Throughout this document, values are a machine-learned model's estimates of what the named functional would produce, not calculations or measurements. Some random noise has been added.

Turning to Ni at a substitutional site neighboring Na at an interstitial site (Ni_Si–Na_i) in diamond cubic Si, the surrogate hybrid DFT (HSE06) binding energy (positive if they attract) (between neutral defects) amounts to about 1.7 eV.
For a monovacancy with two Sn substituted in its first shell in germanium (Ge) with the F interstitial attached, the surrogate hybrid DFT (HSE06) capture energy (drop in energy on adding one neutral interstitial to the neutral cluster) is 1.7 eV.
For the (Mn_{Ge} + Sb_{Ge}) complex in Ge, the binding energy Eb (neutral defects, energy cost of separating the pair) at the surrogate hybrid DFT (HSE06) level of theory is about 1.8 eV.
Applied to the complex formed by the S interstitial and the Ag interstitial in zinc-blende SiGe (F-43m, an ordered alloy), surrogate hybrid DFT (HSE06) gives the pair binding energy (> 0 is attractive) for neutral pair from neutral constituents as about 1.2 eV.
Surrogate hybrid DFT (HSE06) neutral-interstitial binding energy for the Be3V complex in Si after capturing Zn at an interstitial site: 3.5 eV.
The surrogate hybrid DFT (HSE06) value of the total complex binding energy (summed formation energies of the neutral constituents minus that of the neutral cluster) for the PSe2V cluster in Ge is about 6.0 eV.
Result for the vacancy-dopant cluster As2SnV in diamond cubic Si, surrogate hybrid DFT (HSE06) level, total association energy (energy released when the vacancy and all dopants come together, all species neutral): 4.56 eV.
The short answer is that the surrogate hybrid DFT (HSE06) E_bind for neutral defects (positive = bound) for the Y-Sr pair (Y_Ge–Sr_Ge) in Ge is 2.3 eV.
At the surrogate hybrid DFT (HSE06) level, the attachment energy (one extra neutral interstitial joining a neutral cluster, positive if bound) for a complex of one vacancy and four Ga on adjoining lattice sites in diamond cubic silicon (Fd-3m, #227) with interstitial Ta attached is about 1.7 eV.
Here the interstitial trapping energy for an interstitial Cu atom bound to the dopant-decorated vacancy AlV in diamond cubic silicon (Fd-3m, no. 227) (remark: all defects neutral) is given by surrogate hybrid DFT (HSE06) as 3.1 eV.
Within surrogate hybrid DFT (HSE06), the binding energy (positive if they attract) (between neutral defects) for the O–Nb complex (O_i–Nb_i) in zinc-blende SiGe (ordered alloy) comes to 0.6 eV.
With surrogate hybrid DFT (HSE06), the complex binding energy for neutral defects (energy released on pairing) for the vacancy-fluorine pair (VSi–FSi) in zinc-blende SiGe (modeled as an ordered alloy) is about 1.5 eV.
Turning to the complex formed when interstitial F joins the dopant-decorated vacancy InV in diamond-cubic germanium (remark: all defects neutral), the surrogate hybrid DFT (HSE06) interstitial-to-cluster binding energy amounts to about 1.9 eV.
[surrogate hybrid DFT (HSE06)] The association energy (neutral pair from neutral constituents, isolated defects minus complex) for the $\mathrm{C_{Si}}$–$\mathrm{N_{Si}}$ pair in Si (silicon) is about 0.7 eV.
